Machine-learning estimates, not calculations

[surrogate r2SCAN+rVV10] Pt (001)/Ni2Si (101) interface (remark: this method has passed no lab check, and failed one on pairs that react): W_sep = 4.49 J m⁻²
[surrogate r2SCAN+rVV10] rock-salt TbTe (100)/β-Zr2N2S (0001) (remark: this method failed a lab check: work of separation): W_sep = 0.94 J m⁻²
[surrogate r2SCAN+rVV10] antifluorite Rh2P (110)/tetragonal TiAl3 (112): W_sep = 3.53 J m⁻²
[surrogate r2SCAN+rVV10] Im-3m W(100) on P213 RhSi(100): W_sep = 4.52 J m⁻²
[surrogate r2SCAN+rVV10] tetragonal WSi2 (110)/orthorhombic Cs2S3 (110) (remark: this method failed a lab check: work of separation): W_sep = 0.79 J m⁻²
[surrogate r2SCAN+rVV10] trigonal SrMg2As2 (0001)/trigonal HfSe2 (0001): W_sep = 0.46 J m⁻²
[surrogate r2SCAN+rVV10] fcc Cu (100)/A-type Nd2O3 (0001) (remark: this method failed a lab check: work of separation): W_sep = 0.97 J m⁻²
[surrogate r2SCAN+rVV10] tetragonal Fe2B (001)/cubic NiAl (110): W_sep = 3.91 J m⁻²
[surrogate r2SCAN+rVV10] α-Pt2Si (112)/hexagonal LiO (10-10) (remark: this method failed a lab check: work of separation): W_sep = 0.66 J m⁻²
[surrogate r2SCAN+rVV10] P21/c Pd7Se2(001) on Cmcm YGe3(010): W_sep = 3.68 J m⁻²
[surrogate r2SCAN+rVV10] tetragonal BaO2 (001)/tetragonal LaOCl (001): W_sep = 0.29 J m⁻²
[surrogate r2SCAN+rVV10] Ir (111)/WO2 (100) interface (remark: this method has passed no lab check, and failed one on pairs that react): W_sep = 2.04 J m⁻²
[surrogate r2SCAN+rVV10] P6/mmm NdGa2(0001) on I4/m Nb5Te4(110): W_sep = 1.6 J m⁻²
[surrogate r2SCAN+rVV10] hexagonal TaB2 (10-12)/cubic K2O (110) (remark: this method failed a lab check: work of separation): W_sep = 2.14 J m⁻²
[surrogate r2SCAN+rVV10] δ-Ni2Si (100)/rhombohedral Ni3C (11-23): W_sep = 3.9 J m⁻²
[surrogate r2SCAN+rVV10] hexagonal YB2 (10-11)/tetragonal Ti5Se4 (100): W_sep = 1.12 J m⁻²
[surrogate r2SCAN+rVV10] hexagonal Ti2GaC (0001)/monoclinic SrAl4O7 (100) (remark: this method failed a lab check: work of separation): W_sep = 2.19 J m⁻²
[surrogate r2SCAN+rVV10] Ti (0001)/ZrN (110) interface (remark: this method has passed no lab check, and failed one on pairs that react): W_sep = 4.24 J m⁻²
[surrogate r2SCAN+rVV10] cubic ThN (111)/CaFe2O4-type SrY2O4 (100) (remark: this method failed a lab check: work of separation): W_sep = 1.31 J m⁻²
[surrogate r2SCAN+rVV10] tetragonal ZnCN2 (100)/monoclinic La2Si2O7 (001): W_sep = 1.48 J m⁻²
[surrogate r2SCAN+rVV10] Fm-3m TiN(100) on Pnma Cr3C2(001): W_sep = 2.83 J m⁻²
[surrogate r2SCAN+rVV10] P42/mnm Ti2N(110) on Pnma Ca3SiO(100) (remark: this method failed a lab check: work of separation): W_sep = 1.96 J m⁻²
[surrogate r2SCAN+rVV10] P63/mmc Sr(10-11) on Pnma NiSi(001): W_sep = 2.1 J m⁻²
[surrogate r2SCAN+rVV10] B20 PdGa (100)/cubic Ta3Al2C (100): W_sep = 3.34 J m⁻²
[surrogate r2SCAN+rVV10] cubic PbTe (110)/orthorhombic InI (111): W_sep = 0.38 J m⁻²
[surrogate r2SCAN+rVV10] hexagonal Mo2GaC (0001)/cubic Cu3Au (110): W_sep = 4.02 J m⁻²
[surrogate r2SCAN+rVV10] Pm-3m TaIr3(111) on Pm-3m BaMoO3(111): W_sep = 4.05 J m⁻²
[surrogate r2SCAN+rVV10] fcc Cu (111)/tetragonal NbAs (001): W_sep = 3.92 J m⁻²
[surrogate r2SCAN+rVV10] Cmcm BaPd(111) on R-3m AgScO2(01-12) (remark: this method failed a lab check: work of separation): W_sep = 1.22 J m⁻²
[surrogate r2SCAN+rVV10] P4/nmm BiOI(001) on I-42d CuInSe2(110): W_sep = 0.24 J m⁻²
[surrogate r2SCAN+rVV10] orthorhombic YSi (001)/hexagonal Sc5Ge3 (0001): W_sep = 2.05 J m⁻²
[surrogate r2SCAN+rVV10] bcc Na (100)/cubic MgAu (111): W_sep = 1.41 J m⁻²